Estimates, from a fitted model

Short answer: ML-estimated fundamental band gap of Mg0.58Ni0.42O is 3.6 eV.

ML-estimated E_g of Sr$_3$BiTa$_{0.06}$N$_{0.97}$O$_{0.05}$ is 0.62 eV at RT.